# Learned estimates of DFT results

[ML-HSE06 + spin-orbit coupling] Ge/Si₀.₃₇₅Ge₀.₅₉₃₇₅Sn₀.₀₃₁₂₅ heterojunction, (001) orientation, at the in-plane lattice constant of Si₀.₇₅Ge₀.₂₅ (remark: this method failed a lab check): valence-band offset (first layer minus the second layer) = 0.32 eV